# Learned estimates of DFT results for real and hypothetical materials

With ML-HSE06, we obtain for a neutral missing oxygen atom (VO) in monoclinic Ba3W2O9 (space group C2/c) (oxygen-rich environment) a defect formation enthalpy ΔHf of 5.08 eV.
With ML-r2SCAN, we obtain for a neutral missing sulfur atom (VS) in monoclinic Sb6Te3S (space group C2/m) (sulfur-rich environment) a defect formation enthalpy ΔHf of 1.38 eV.